Approximate values: calculated results with some random noise added.

For a complex of a substitutional Ge impurity and a substitutional Se impurity (Ge$_{Si}$–Se$_{Si}$) in c-Si, approximate r²SCAN gives the E$_{b}$ (> 0 is attractive) for (Ge$_{Si}$–Se$_{Si}$) (q = +1) from Ge$_{Si}$ (q = 0) + Se$_{Si}$ (q = +1) as 0.1 eV.
The E$_{b}$ (> 0 is attractive) for (Ga$_{Hf}$–Sr$_{Hf}$) (q = -3) from Ga$_{Hf}$ (q = -1) + Sr$_{Hf}$ (q = -2) that approximate r²SCAN assigns to a complex of a Ga substitutional on Hf and a Sr substitutional on Hf (Ga$_{Hf}$–Sr$_{Hf}$) in monoclinic ordered Hf$_{0.5}$Zr$_{0.5}$O$_{2}$ (Pc, no. 7, alloy in an ordered configuration) is about -0.2 eV.
In the case of a complex of a P substitutional on S and a Ti substitutional on Mo (P$_{S}$–Ti$_{Mo}$) in 2H-MoS$_{2}$, the E$_{b}$ (> 0 is attractive) for (P$_{S}$–Ti$_{Mo}$) (q = -1) from P$_{S}$ (q = -1) + Ti$_{Mo}$ (q = 0) from approximate HSE is -0.1 eV.
Within the approximate r²SCAN approximation, the E$_{b}$ (> 0 is attractive) for (P$_{Si}$–Si$_{N}$) (q = -2) from P$_{Si}$ (q = -1) + Si$_{N}$ (q = -1) for a complex of a P substitutional on Si and a Si-on-N antisite (P$_{Si}$–Si$_{N}$) in β-Si$_{3}$N$_{4}$ (remark: P_Si–Si_N(-2) can rearrange into a lower defect; P_Si–Si_N can rearrange into a lower defect) takes the value 3.41 eV.
Q: What is the approximate HSE E$_{b}$ (> 0 is attractive) for (P$_{Si}$–Ti$_{Si}$) (q = -5) from P$_{Si}$ (q = -3) + Ti$_{Si}$ (q = -2) for P on Si's site next to Ti on Si's site in β-Si3N4 (P63/m) (remark: some electrons of P_Si–Ti_Si(-5) may be the host's own; P_Si–Ti_Si(-5) may not be converged; some electrons of P_Si(-3) may be the host's own)? A: -1.20 eV.
Within the approximate PBE0 approximation, the E$_{b}$ (> 0 is attractive) for (H$_{i}$–H$_{i}$) (q = 0) from H$_{i}$ (q = -1) + H$_{i}$ (q = +1) for a complex of the H interstitial and the H interstitial (H$_{i}$–H$_{i}$) in alpha-Al$_{2}$O$_{3}$ takes the value 2.93 eV.
Approximate HSE puts the E$_{b}$ (> 0 is attractive) for n-type limit, E$_{F}$ = E$_{c}$ for C on O's site next to La on Hf's site in monoclinic HfO2 (P21/c) at -0.72 eV.
